At the ML-r2SCAN+rVV10 level, Si2Cu (space group Pnma) shows an estimated electronic band gap of 0.00 eV.
At the ML-r2SCAN+rVV10 with HSE06 band edges level, N on S's site in BaTeS3 (space group Pnma) (in the growth that favours it most) (remark: further charges may be stable) shows a defect formation energy E^f for a mid-gap Fermi level of 3.50 eV.
According to ML-r2SCAN+rVV10 with HSE06 band edges, SrCaSi (100)/InSe (0001) (P6$_{3}$/mmc) has a VBO (SrCaSi − InSe) of 1.09 eV.
According to ML-RPBE, the cubic Pt$_{3}$Sb$_{4}$Sm$_{3}$ (100) surface (space group I$\bar{4}$3d, no. 220) has a RPBE-calculated adsorption energy E$_{ads}$ for CH$_{3}$ of 0.81 eV.
According to ML-r²SCAN, monoclinic Al$_{3}$F$_{17}$Sn$_{2}$ (space group C2/c, no. 15) has a hole effective mass m$_{p}$* of 18.3 m_e.
At the ML-r2SCAN+rVV10 with HSE06 band edges level, Lu$_{2}$Sn$_{2}$O$_{7}$ (110)/CuInS$_{2}$ (101), fit 2 shows a VBO (Lu$_{2}$Sn$_{2}$O$_{7}$ − CuInS$_{2}$) of -2.26 eV.
At the ML-r²SCAN level, the tetragonal Co$_{2}$P$_{4}$Sr (001) surface (space group I4/mmm, no. 139) shows a DFT-r2SCAN NH$_{3}$ adsorption energy of -0.84 eV.
At the ML-r²SCAN level, the hexagonal Cu$_{2}$GeZn (21$\bar{3}$0) surface (space group P$\bar{6}$, no. 174) shows an electron work function of 4.52 eV.
According to ML-r2SCAN with HSE06 band edges, the YZn$_{3}$/ZnO (0001) contact (remark: this method failed a lab check) has a Schottky barrier height for electrons of -0.84 eV.
At the ML-r²SCAN level, the rhombohedral Al$_{17}$Zr$_{2}$ (01$\bar{1}$8) surface (space group R$\bar{3}$m, no. 166) shows a surface energy per unit area of 1.00 J m-2.
At the ML-r2SCAN+rVV10 level, a-Bi$_{0.57}$Zr$_{0.39}$Nb$_{0.04}$O$_{1.735}$ (remark: a learned potential made the glass) shows a formation energy of -2.38 eV per atom.
At the ML-r²SCAN level, hexagonal Cu$_{3}$Gd$_{2}$Ni$_{2}$ (space group P6$_{3}$/mmc, no. 194) shows a ħω_p of 3.25 eV.